Machine-learning estimates, not calculations

1. HfO2 [Pca21], nearest-neighbour pair of a single In atom replacing Hf and Ta on the Hf sublattice: surrogate HSE06 reaction energy gain for In_Hf(0) + Ta_Hf(+1) → In_Hf–Ta_Hf(+1) 0.11 eV